Surrogate-model predictions

According to ML-predicted r2SCAN+rVV10, a Ru(10-10)/CaCd2As2(10-11) junction (remark: this method failed a lab check: work of separation) has a work of separation of 2.25 J/m².

According to ML-predicted r2SCAN+rVV10, F-43m BP(110) on Cmce BaSiN2(010) has a work of separation of 0.68 J/m².

According to ML-predicted r2SCAN+rVV10, a Cu(100)/BaMg2Bi2(0001) junction (remark: this method failed a lab check: work of separation) has a work of separation of 1.56 J/m².

According to ML-predicted r2SCAN+rVV10, a Hf2Ge(112)/Rh(110) junction has a work of separation of 5.34 J/m².

According to ML-predicted r2SCAN+rVV10, an YB2(10-11)/Ir(110) junction has a work of separation of 4.47 J/m².

According to ML-predicted r2SCAN+rVV10, P-4m2 CdZnTe2(100) [zincblende (110)] on Cc Cu2SnS3(010) has a work of separation of 0.46 J/m².

According to ML-predicted r2SCAN+rVV10, a NaScO2(10-14)/cubic GaN(110) junction has a work of separation of 1.69 J/m².

According to ML-predicted r2SCAN+rVV10, a Zr3O(0001)/CdAs2(110) junction (remark: this method failed a lab check: work of separation) has a work of separation of 2.84 J/m².

At the ML-predicted r2SCAN+rVV10 level, a SrIn2P2(10-10)/CsBr(110) junction shows a work of separation of 0.31 J/m².

According to ML-predicted r2SCAN+rVV10, a Mo2N(001)/LaS(100) junction has a work of separation of 1.71 J/m².

According to ML-predicted r2SCAN+rVV10, Fm-3m BaF2(110) on C2221 BaNb2O6(010) has a work of separation of 0.52 J/m².

At the ML-predicted r2SCAN+rVV10 level, a NbRu(101)/PbClF(001) junction (remark: this method failed a lab check: work of separation) shows a work of separation of 1.09 J/m².

According to ML-predicted r2SCAN+rVV10, a HfC(100)/Mo2B(211) junction has a work of separation of 3.44 J/m².

At the ML-predicted r2SCAN+rVV10 level, a Pd2B(010)/Cu3Al(100) junction shows a work of separation of 2.63 J/m².

At the ML-predicted r2SCAN+rVV10 level, a LaCuO3(01-12)/NiSb(10-11) junction shows a work of separation of 2.59 J/m².

At the ML-predicted r2SCAN+rVV10 level, an α-W(110)/WP2(010) junction shows a work of separation of 3.3 J/m².

At the ML-predicted r2SCAN+rVV10 level, P6/mmm SrPd5(10-10) on I41/a HfGeO4(001) (remark: this method failed a lab check: work of separation) shows a work of separation of 1.29 J/m².

At the ML-predicted r2SCAN+rVV10 level, a CuSe2(101)/KSnAs(10-10) junction (remark: this method failed a lab check: work of separation) shows a work of separation of 0.78 J/m².

At the ML-predicted r2SCAN+rVV10 level, a HfIr3(100)/La4Ti3O12(10-14) junction (remark: this method failed a lab check: work of separation) shows a work of separation of 1.8 J/m².

At the ML-predicted r2SCAN+rVV10 level, a Nb2AlC(0001)/ThO2(110) junction (remark: this method failed a lab check: work of separation) shows a work of separation of 1.66 J/m².

At the ML-predicted r2SCAN+rVV10 level, an YB6(110)/KBr(110) junction (remark: this method failed a lab check: work of separation) shows a work of separation of 0.58 J/m².

According to ML-predicted r2SCAN+rVV10, Fm-3m Rh(111) on Fm-3m Na2Se(111) (remark: this method failed a lab check: work of separation) has a work of separation of 0.84 J/m².

According to ML-predicted r2SCAN+rVV10, R3m NiS(02-21) on Fd-3m Ge(110) (remark: this method failed a lab check: work of separation) has a work of separation of 1.61 J/m².

According to ML-predicted r2SCAN+rVV10, a Te2SO7(010)/BaHfN2(001) junction has a work of separation of 0.46 J/m².